# Output of a DFT surrogate for known or invented materials (not calculations)

interface between Zr(0001) and BaSO4(100) (baryte type); ML-r²SCAN+rVV10 with HSE06 band edges; electron barrier: 2.42 eV